Estimates, from a fitted model

# ML-estimated heat of formation [eV/at.]; ML-estimated bulk modulus K [GPa]; ML-estimated fusion temperature [K]
Fe4Sc11 is -0.14, 71, 1278
B0.83C0.17N0.67 is -1.13, 320, 1980
Cu2Ta is -0.01, 180, 1535
TeO4 is -0.46, 39, 661
GdSeCl is -2.32, 52, 1497
hexagonal Pb5Yb (P6/mmm, No. 191) is -0.28, 42, 798
Ce2AlO2F5 is -4.09, 110, 1792
Ru2N2O is -0.18, 230, 1454
NaPdCl3 is -1.22, 18, 600
KS3 is -0.63, 15, 562
Bi6Hg2 is -0.01, 41, 470
MoCuO3 is -1.57, 130, 1286
ytterbium trihydride (YbH3) is -0.51, 56, 997
Fe3Ga2C3 is 0.05, 160, 1313
KAg2Te2 is -0.48, 31, 961
ZnSn2 is -0.03, 54, 493